Crystal, Symmetry, System, Method, Surface energy σ [J/m^2]
AgRuS3(11-20), P3m1, -, ML-r2SCAN+rVV10, 0.80
C6YZr2(10-13), P6/mmm, -, ML-DFT (r2SCAN), 1.36
CoLiSbSc(110), F-43m, -, ML-DFT (r2SCAN), 1.19
CTeZr3(110), Cmmm, -, ML-DFT (r2SCAN), 1.15
SrSi2O2N2, R3c, (10-14) surface, ML-DFT (r2SCAN), 1.54
N4Nb3Ni(101), I-4m2, -, ML-DFT (r2SCAN), 1.85
Sc2O2(SO4), C2/c, (11-2) surface, ML-DFT (r2SCAN), 0.68
LiS4SeTiZr(001), P2/m, -, ML-r2SCAN+D4, 0.16
GaPd2Te2(100), C2, -, ML-DFT (r2SCAN), 0.36
AlYB2O6, C2/c, (021) surface, ML-r2SCAN+rVV10, 1.23
AuGa4Pd(001), P4/mmm, -, ML-DFT (r2SCAN), 1.02
Cr3Mo7(100), Amm2, -, ML-DFT (r2SCAN), 2.97